Values estimated by a neural network for known or invented materials (not first-principles results).

- 1L-WS2 on an IrTe2 electrode: ML-r²SCAN+rVV10 unrelaxed work of separation 0.30 J/m²
- SrPt2RhC4 (Amm2, orthorhombic): ML-DFT-r2SCAN plasma frequency 3.14 eV
- Nb(110) on SnO(001) (litharge structure): ML-r²SCAN+rVV10 with HSE06 band edges electron barrier -0.16 eV
- ThAl4C4 (I4/m, tetragonal), (100) surface plane: ML-RPBE adsorption energy of C by RPBE 2.48 eV
- Ag2GeTeO6 (P-31c): ML-DFT-r2SCAN hole mass 2.16 m_e
- In(101) on GeO2(110) (rutile structure): ML-r²SCAN+rVV10 with HSE06 band edges electron barrier 0.42 eV
- AlSb0.9375As0.0625/In0.1875Al0.75Ga0.0625As0.6875Sb0.3125 interface, pseudomorphic on InAs(001): ML-HSE06+SOC (remark: this method failed a lab check) hole barrier from the first layer into the second 0.13 eV
- 1L-Bi2Se3 on a Td-WTe2 electrode: ML-r²SCAN+rVV10 unrelaxed work of separation 0.25 J/m²
- ZnTe/In0.4375Ga0.5625As0.75Sb0.25 interface, pseudomorphic on InP(001): ML-HSE06+SOC (remark: this method failed a lab check) electron barrier from the first layer into the second -1.29 eV
- YScPa2O8 (P4/mmm, tetragonal): ML-DFT-r2SCAN shear modulus 90 GPa
- Co2Ge2As4W (C222): ML-DFT-r2SCAN plasma frequency 2.24 eV
- Hf2Si deposited on GaAs (100): ML-r²SCAN with HSE06 band edges (remark: this method failed a lab check) electron barrier 0.54 eV